Surrogate-model predictions

Calculations on N atom at an interstitial site [+1] in 4H-SiC with ML-r2SCAN yield a migration barrier of 2.41 eV. With ML-HSE06, we obtain for Hf on Zr's site next to Na on Zr's site in monoclinic ZrO2 [P21/c] an association energy for Hf_Zr(0) + Na_Zr(+1) → Hf_Zr–Na_Zr(+1) of -0.06 eV. Calculations on the interstitial Sb atom with charge +1 in wurtzite AlN with ML-estimated HSE06 yield an energy barrier for diffusion (excluding formation) of 1.68 eV. With ML-estimated HSE06, we obtain for a cadmium atom occupying a silicon site paired with zinc replacing a silicon atom in β-Si3N4 a binding energy (positive if they attract) (Fermi level at the conduction band's bottom) of -2.04 eV. Calculations on the nearest-neighbour configuration of one Sr atom in place of a host Hf atom and Be occupying one Hf site in monoclinic HfO2 [P21/c] with ML-estimated HSE06 (remark: shallow levels aren't counted) yield a ε(0/-1) referenced to the valence band edge of 1.32 eV. Calculations on the Be_Ti-Fe_i complex in tetragonal SrTiO3 [I4/mcm] with ML-HSE06 (remark: shallow levels aren't counted) yield a +3/+1 level relative to the VBM of 0.74 eV. Calculations on Sn_Zn–V_Zn pair, q = 0 in ZnSe [F-43m] (zinc-blende) with surrogate r2SCAN yield a migration barrier of 1.64 eV. With estimated HSE06, we obtain for Ge at a site normally held by Zr as a nearest neighbour of a single Sb atom replacing Zr in HfZrO4 [Pc] (an ordered alloy) a binding energy (attraction positive) for Ge_Zr(0) + Sb_Zr(-1) → Ge_Zr–Sb_Zr(-1) of 0.29 eV. Calculations on the Ge-on-Al substitution and one W atom in place of a host Al atom side by side in α-Al2O3 with surrogate HSE06 (remark: shallow levels aren't counted) yield a 0/-1 ionization level above the VBM of 5.69 eV. With estimated HSE06, we obtain for a complex of a Ca_Ge substitution and N in place of one O atom in alpha-quartz GeO2 [P3121] a binding energy (positive if they attract) (Ca_Ge(-2) + N_O(-1) → Ca_Ge–N_O(-3)) of -1.84 eV. Calculations on interstitial Mo atoms [+4] in bixbyite In2O3 with ML-estimated r2SCAN yield a migration energy of 1.63 eV. Calculations on Au on Si's site next to interstitial N in diamond cubic Si with surrogate HSE06 (remark: shallow levels aren't counted) yield a location of ε(+1/0) above the valence band edge of 0.13 eV. Calculations on the +1 state of interstitial Ni in orthorhombic YF3 with ML-r2SCAN yield a hopping barrier for long-range diffusion of 1.22 eV. With estimated HSE06, we obtain for substitutional Zr on the Ga site with one Re atom in place of a host Ga atom as its nearest neighbour in beta-Ga2O3 a fixed-charge binding energy for Re_Ga(+2) + Zr_Ga(+1) → Re_Ga–Zr_Ga(+3) of -0.63 eV. Calculations on the nearest-neighbour configuration of substitutional Se on the As site and the Si-on-Ga substitution in zinc-blende GaAs with surrogate HSE06 yield a neutral binding energy of -0.1 eV. Calculations on a Sn atom occupying a Ge site next to an extra, interstitial N atom in zinc-blende SiGe (an ordered alloy) with ML-predicted HSE06 (remark: shallow levels aren't counted) yield an energy of the 0/-1 transition above the valence band top of 0.62 eV.